# Surrogate-model predictions for possibly hypothetical materials (not simulated directly)

[ML-HSE06] Ba3GePd2O5 (space group Pmm2): estimated band gap = 0.58 eV
[ML-r2SCAN] AlSn4Ag5 (space group P-3): shear modulus of elasticity = 19.3 GPa